Task: estimate the ML-r2SCAN+rVV10 result for Nb3Bi3Sb2Se12 (space group P1).
Answer: bulk modulus B_0 31.1 GPa

Task: estimate the ML-DFT (r2SCAN) result for trigonal MgZnPdF6 (space group P-31c).
Answer: bulk modulus B_0 100 GPa

Q: What does ML-DFT (r2SCAN) give for cubic La3In5GaFe5 (space group P-43m)?
A: The bulk modulus B_0 is 69 GPa.

Task: estimate the ML-DFT (r2SCAN) result for Al5B3C6 (space group P1).
Answer: bulk modulus B_0 157 GPa

Q: What does ML-r2SCAN+rVV10 give for orthorhombic Cs6Sr3Ga3Sb7 (space group Pbca)?
A: The bulk modulus B_0 is 19.4 GPa.

Task: estimate the ML-r2SCAN+rVV10 result for tetragonal KLa3GeTe3 (space group P422).
Answer: bulk modulus B_0 43.0 GPa

Q: What does ML-DFT (r2SCAN) give for tetragonal Hf12In3Al (space group P4/mmm)?
A: The bulk modulus B_0 is 111 GPa.

Q: What does ML-r2SCAN+rVV10 give for cubic Ba6Sn2NS (space group Fm-3m)?
A: The bulk modulus B_0 is 33.8 GPa.

Task: estimate the ML-DFT (r2SCAN) result for tetragonal YIn5BiSb2Pd6Pt3 (space group P4/mmm).
Answer: bulk modulus B_0 120 GPa

Task: estimate the ML-r2SCAN+U result for monoclinic BaBiF5 (space group C2/c).
Answer: bulk modulus B_0 63 GPa

Task: estimate the ML-DFT (r2SCAN) result for VW5Zn2 (space group P-4m2).
Answer: bulk modulus B_0 245 GPa

Task: estimate the ML-DFT (r2SCAN) result for orthorhombic CuCd2GaS4 (space group Pmn21).
Answer: bulk modulus B_0 70 GPa

Q: What does ML-r2SCAN+rVV10 give for Au2MoBr6 (space group C2/m)?
A: The bulk modulus B_0 is 17.7 GPa.

Q: What does ML-DFT (PBEsol) give for tetragonal Ti5InSi (space group P4/mmm)?
A: The bulk modulus B_0 is 124 GPa.

Task: estimate the ML-DFT (r2SCAN) result for tetragonal Li8Hf3TaN8 (space group P4mm).
Answer: bulk modulus B_0 140 GPa

Task: estimate the ML-DFT (r2SCAN) result for tetragonal Sc2Ti5WN8 (space group I4/mmm).
Answer: bulk modulus B_0 287 GPa